Machine-learning estimates, not calculations

β-Si3N4, Al on the Si site paired with Fe substituting for Si | surrogate HSE06 | stabilization energy of the pair in Al_Si(-1) + Fe_Si(-2) → Al_Si–Fe_Si(-3) -1.16 eV
zinc-blende InP (F-43m), substitutional Ga on the P site with one Cl atom in an interstitial position as its nearest neighbour | estimated HSE06 | binding energy (attraction positive) for Ga_P(-1) + Cl_i(0) → Ga_P–Cl_i(-1) 1.1 eV
monoclinic ZrO2, 1NN complex of Y at a site normally held by Zr with Ba at a site normally held by Zr | ML-HSE06 | pair binding energy for a Fermi level at the host's own trapped hole's level 0.28 eV
wurtzite AlN, Ga atom occupying an Al site paired with a Mn atom occupying an Al site | ML-HSE06 | complex binding energy, Ga_Al(0) + Mn_Al(0) → Ga_Al–Mn_Al(0) 0.01 eV
monoclinic HfO2 (P21/c), As on the Hf sublattice and substitutional Y on the Hf site on neighbouring sites | ML-HSE06 | binding energy (positive if they attract) (As_Hf(+1) + Y_Hf(-1) → As_Hf–Y_Hf(0)) 0.5 eV
bixbyite In2O3, nearest-neighbour configuration of a single Co interstitial and a single Sn atom replacing In | ML-HSE06 | energy gain upon Sn_In(+1) + Co_i(+2) → Sn_In–Co_i(+3) -0.85 eV
4H-SiC, single B atom replacing Si with the Cr_i defect as its nearest neighbour | estimated HSE06 | binding energy (positive if they attract) (between neutral defects) 3.74 eV
corundum (Al2O3), nearest-neighbour pair of Sn on the Al sublattice and Ge on the Al sublattice | ML-predicted HSE06 | charge-conserving binding energy for Ge_Al(-1) + Sn_Al(-1) → Ge_Al–Sn_Al(-2) 0.09 eV
hexagonal La2O3 (P-3m1), carbon replacing an oxygen atom next to a tungsten atom occupying a lanthanum site | ML-estimated HSE06 | stabilization energy of the pair in C_O(+4) + W_La(+3) → C_O–W_La(+7) -0.17 eV
wurtzite GaN (P63mc), empty Ga lattice site in the first coordination shell of K on the Ga sublattice | surrogate HSE06 | binding energy for E_F pinned at mid-gap 2.16 eV
Hf0.5Zr0.5O2 in hafnia's polar orthorhombic form, with Hf and Zr in alternate (001) planes, complex of sodium at a hafnium site and a Sc_Hf substitution | surrogate HSE06 | energy lowering upon pairing, Na_Hf(-3) + Sc_Hf(-1) → Na_Hf–Sc_Hf(-4) -0.41 eV
diamond cubic Si, complex formed by vanadium in an interstitial position and O in an interstitial position | ML-DFT-HSE06 | binding energy of the complex (> 0 is attractive) for neutral defects 0.66 eV
α-quartz SiO2 (P3221), F_O-Y_Si complex | ML-predicted HSE06 | association energy for F_O(+1) + Y_Si(+1) → F_O–Y_Si(+2) 1.1 eV
bulk 2H-WSe2, C-on-Se substitution and Cl at a site normally held by Se side by side | ML-HSE06 | defect-pair binding energy for C_Se(-2) + Cl_Se(+1) → C_Se–Cl_Se(-1) 1.11 eV
cubic BAs (F-43m), complex of a Nb_B substitution and scandium on the boron site | ML-estimated HSE06 | neutral binding energy 0.17 eV
rutile (TiO2), P on O's site next to interstitial C | surrogate HSE06 | binding energy associated with P_O(+4) + C_i(+4) → P_O–C_i(+8) -0.56 eV